Values estimated by a neural network for possibly hypothetical materials (not simulated directly).

Crystal	Method	Remark	Work of separation [J/m²]
monoclinic HfZrO4 (001) [ferroelectric hafnia (100)] grown on rhombohedral NaHF2 (01-12)	ML-r²SCAN+rVV10	this method failed a lab check	0.96
cubic Na (110) grown on cubic SrF2 (110)	ML-r²SCAN+rVV10	this method failed a lab check	0.44
orthorhombic SiSe2 (110) grown on rhombohedral CsGeI3 (11-20)	ML-r²SCAN+rVV10	this method failed a lab check	0.12
hexagonal CuS (0001) grown on orthorhombic PtSi (100), lattice match 2	ML-r²SCAN+rVV10	this method failed a lab check	1.90
monoclinic LuNbO4 (110) grown on hexagonal CaAgAs (10-10)	ML-r²SCAN+rVV10	this method failed a lab check	1.41
monoclinic HfSe3 (10-1) grown on LaP (110) (F-43m)	ML-r²SCAN+rVV10	this method failed a lab check	0.99
cubic VIr3 (100) grown on cubic CoSi2 (111)	ML-r²SCAN+rVV10	this method failed a lab check	4.98
P-3m1 Zr5Te6(10-10) on P6/mmm CoSn(10-10)	ML-r²SCAN+rVV10	this method failed a lab check	1.96
cubic NaI (100) grown on monoclinic AlGa3N4 (010) [wurtzite (11-20)]	ML-r²SCAN+rVV10	this method failed a lab check	0.53
P42/m La2Pd2O5(110) on C2/c V2Se9(110)	ML-r²SCAN+rVV10	this method failed a lab check	0.99
cubic LuMg (100) grown on tetragonal ZnGeAs2 (100), lattice match 2	ML-r²SCAN+rVV10	this method failed a lab check	3.18
hexagonal Zr5Al3C (0001) grown on tetragonal Ir3Si (001)	ML-r²SCAN+rVV10	this method failed a lab check	5.49
orthorhombic ZrPtGe (100) grown on cubic Co (110)	ML-r²SCAN+rVV10	this method failed a lab check	4.34
P21/m HfS3(001) on P-3m1 BaMg2Bi2(0001)	ML-r²SCAN+rVV10	this method failed a lab check	0.45
hexagonal Ti (0001) grown on hexagonal YSi2 (10-10)	ML-r²SCAN+rVV10	this method failed a lab check	3.96
R-3m Bi3Se4(0001) on P3121 AlAsO4(01-12)	ML-r²SCAN+rVV10	this method failed a lab check	0.40
trigonal Ta2C (0001) grown on rhombohedral RbLaSe2 (10-14)	ML-r²SCAN+rVV10	this method failed a lab check	1.43
cubic PdSb2 (100) grown on orthorhombic Ta3N5 (001)	ML-r²SCAN+rVV10	this method failed a lab check	0.91
P63/mmc Ru(0001) on C2/c SrAl4O7(100)	ML-r²SCAN+rVV10	this method failed a lab check	0.86
Pm-3m LaB6(111) on R-3m KLaS2(10-14)	ML-r²SCAN+rVV10	this method failed a lab check	0.64
tetragonal MnPd (110) grown on cubic NaCl (100)	ML-r²SCAN+rVV10	this method failed a lab check	0.52
orthorhombic In4Se3 (010) grown on orthorhombic Sb2Se3 (100), lattice match 2	ML-r²SCAN+rVV10	this method failed a lab check	0.25
rhombohedral Ba3Nb2O8 (0001) grown on orthorhombic Li2PdO2 (011)	ML-r²SCAN+rVV10	this method failed a lab check	1.04
monoclinic Zn3Mo2O9 (001) grown on tetragonal Dy2O2Te (102)	ML-r²SCAN+rVV10	this method failed a lab check	1.21
R-3 CaSnO3(0001) on P63/mmc Ta3AlC2(0001)	ML-r²SCAN+rVV10	this method failed a lab check	1.87
orthorhombic YGe3 (010) grown on cubic NiMnSb (111)	ML-r²SCAN+rVV10	this method failed a lab check	2.96
cubic Fe (100) grown on rhombohedral MoS2 (0001)	ML-r²SCAN+rVV10	this method failed a lab check	1.36
rhombohedral Bi (0001) grown on cubic GaN (100)	ML-r²SCAN+rVV10	this method failed a lab check	1.74
orthorhombic NdGaO3 (110) grown on cubic C (100)	ML-r²SCAN+rVV10	this method failed a lab check	2.72
cubic Ca (100) grown on hexagonal BN (0001), lattice match 2	ML-r²SCAN+rVV10	this method failed a lab check	0.21
rhombohedral Bi3Se4 (0001) grown on cubic GaAs (110)	ML-r²SCAN+rVV10	this method failed a lab check	0.34
cubic YB6 (111) grown on orthorhombic Sb2S3 (100)	ML-r²SCAN+rVV10	this method failed a lab check	0.50